1. rhombohedral CoAu3Sb8 [R-3]: ML-r²SCAN formation energy from the elements -0.06 eV atom⁻¹
2. rhombohedral Nb2As2Se3 [R-3m]: ML-vdW-DF3-opt2 formation energy from the elements -0.63 eV atom⁻¹